Q: What does ML-r²SCAN give for a Li/AlN(000$\bar{1}$) Schottky junction?
A: The specific interfacial energy is 1.16 J m⁻².

Q: What does ML-r2SCAN+D3 give for amorphous Te$_{0.41}$Se$_{0.39}$Si$_{0.14}$Ge$_{0.06}$ (remark: a learned potential made the glass)?
A: The predicted E$_{g}$ excluding tail states is 1.32 eV.

Task: estimate the ML-r2SCAN+U result for rhombohedral Br$_{3}$GaO$_{6}$ in R$\bar{3}$ (remark: without LO-TO splitting).
Answer: highest-frequency Γ mode without LO–TO splitting 798 cm⁻¹

Task: estimate the ML-r²SCAN result for monoclinic PbCPH$_{6}$Cl$_{3}$ in Pm.
Answer: high-frequency dielectric constant ε$_{∞}$ (r2SCAN) 3.86

Q: What does ML-r2SCAN on a learned potential's paths give for Ga migration by the vacancy mechanism in Sn2PdGa10 in I4/mmm (path: the easiest)?
A: The diffusion barrier is 0.30 eV.

Q: What does ML-r2SCAN+rVV10 with HSE06 band edges give for AuCu3-type TmIn$_{3}$(111) on top of rhombohedral RbLuS$_{2}$(0001) (remark: this method failed a lab check; 4f levels left out)?
A: The Schottky barrier Φ$_{n}$ is 3.04 eV.

Task: estimate the ML-r2SCAN, quasi-harmonic to first order result for monoclinic BaCo$_{2}$O$_{4}$ in P2/m.
Answer: r²SCAN orientation-averaged coefficient of linear thermal expansion at 300 K 7.7 10⁻⁶/K

Task: estimate the ML-r2SCAN+U result for CaU(PO4)2 in P63.
Answer: m$_{h}$* 26.3 mₑ

Q: What does ML-HSE06 + spin-orbit coupling give for the MgTe/Hg$_{0.4375}$Cd$_{0.5625}$Se$_{0.75}$Te$_{0.25}$ heterojunction, (001) orientation, at the in-plane lattice constant of ZnTe (remark: this method failed a lab check)?
A: The barrier height for holes going from the first layer to the second layer is -0.32 eV.

Q: What does ML-r²SCAN give for tetragonal ordered Sr$_{2}$Zr$_{1.5}$Ti$_{1.5}$O$_{8}$ in I4/mmm?
A: The predicted energy band gap is 2.58 eV.

Q: What does ML-r2SCAN+rVV10 with HSE06 band edges give for F-43m ZnTe(110) on Fd-3m Bi2Sn2O7(110)?
A: The barrier height for holes going from the film to the substrate is 2.21 eV.

Task: estimate the ML-r2SCAN+rVV10 with HSE06 band edges result for cubic AlP(100) deposited on monoclinic ScAl$_{3}$N$_{4}$(010) [wurtzite (11-20)].
Answer: barrier height for holes going from the film to the substrate 1.36 eV

Task: estimate the ML-r²SCAN result for cubic Sc$_{7}$V$_{25}$Cr in Fd$\bar{3}$m.
Answer: mean linear CTE at 300 K 8.6 10⁻⁶/K

Q: What does an ML model of a dielectric-dependent hybrid + spin-orbit coupling give for NaTa0.5Sb0.5O3/Ba0.5Ca0.5SnO3 on LSAT(001) (remark: this method failed a lab check)?
A: The barrier height for holes going from the first layer to the second layer is -0.12 eV.

Task: estimate the ML-r²SCAN result for the (111) surface of NaCl-type erbium arsenide.
Answer: work function φ 2.11 eV

Task: estimate the ML-r2SCAN+rVV10 result for amorphous Ge9Te51Se40 (remark: a learned potential made the glass).
Answer: formation energy E$_{f}$ 0.03 eV atom⁻¹